According to ML-r2SCAN+rVV10 with HSE06 band edges, the F$\bar{4}$3m ThNiSn(110)/Pnma Na$_{2}$S$_{5}$(110) heterointerface has a valence offset (film less substrate) of 1.23 eV.